Approximate values from a learned model for materials that may not exist (not calculations).

tetragonal Sr7Ga(BO3)6 (No. 119) | ML-r²SCAN | 13 component of the elastic stiffness tensor in Voigt notation: 63 GPa
orthorhombic Ca3Cu4Ge4 (No. 71) | ML-r²SCAN | 13 component of the elastic stiffness tensor in Voigt notation: 52 GPa
hexagonal Ti3NiIr2Ga3 (No. 189) | ML-r²SCAN | 13 component of the elastic stiffness tensor in Voigt notation: 125 GPa
tetragonal Ni9PdPt2 (No. 123) | ML-r²SCAN | 13 component of the elastic stiffness tensor in Voigt notation: 167 GPa
orthorhombic Yb2Al2Sn7Ge11 (No. 65) | ML-r²SCAN | 13 component of the elastic stiffness tensor in Voigt notation: 36 GPa
orthorhombic HfZr5Au2 (No. 55) | ML-r²SCAN | 13 component of the elastic stiffness tensor in Voigt notation: 90 GPa
tetragonal Hf3ZrBi2Pd6 (No. 123) | ML-r²SCAN | 13 component of the elastic stiffness tensor in Voigt notation: 105 GPa
orthorhombic Pt6Zn5Pd (No. 71) | ML-r²SCAN | 13 component of the elastic stiffness tensor in Voigt notation: 162 GPa
orthorhombic Ga2SiGe2BPd12 (No. 35) | ML-r²SCAN | 13 component of the elastic stiffness tensor in Voigt notation: 143 GPa
BiAs2 (Cm) | ML-r2SCAN+rVV10 | 13 component of the elastic stiffness tensor in Voigt notation: 20 GPa
tetragonal U3B2 (No. 127) | ML-r²SCAN | 13 component of the elastic stiffness tensor in Voigt notation: 84 GPa
tetragonal Ir4PtBi5 (No. 123) | ML-r²SCAN | 13 component of the elastic stiffness tensor in Voigt notation: 99 GPa
monoclinic Ta6Mo2Rh (No. 12) | ML-r²SCAN | 13 component of the elastic stiffness tensor in Voigt notation: 167 GPa
orthorhombic SrSb7Be5 (No. 44) | ML-r²SCAN | 13 component of the elastic stiffness tensor in Voigt notation: 31 GPa
tetragonal Y3GaAl2 (No. 123) | ML-r²SCAN | 13 component of the elastic stiffness tensor in Voigt notation: 57 GPa
tetragonal Sr2Au4Ga3P (No. 115) | ML-r²SCAN | 13 component of the elastic stiffness tensor in Voigt notation: 71 GPa
orthorhombic Y2Te2W2O11 (No. 66) | ML-r2SCAN+U | 13 component of the elastic stiffness tensor in Voigt notation: 53 GPa
Sb3P3Ir7Pd7 (P-6m2) | ML-r²SCAN | 13 component of the elastic stiffness tensor in Voigt notation: 162 GPa
Zr3SnC2 MAX phase | ML-r²SCAN | 13 component of the elastic stiffness tensor in Voigt notation: 88 GPa
Cs2BeGeTe4 (C2/c) | ML-r2SCAN+rVV10 and r2SCAN | 13 component of the elastic stiffness tensor in Voigt notation: 10 GPa
rhombohedral La3ZnN (No. 167) | ML-r2SCAN+rVV10 | 13 component of the elastic stiffness tensor in Voigt notation: 40 GPa
orthorhombic BaAuGa2Al (No. 44) | ML-r²SCAN | 13 component of the elastic stiffness tensor in Voigt notation: 50 GPa
tetragonal Ba6Al2InGa9Ge12 (No. 115) | ML-r²SCAN | 13 component of the elastic stiffness tensor in Voigt notation: 31 GPa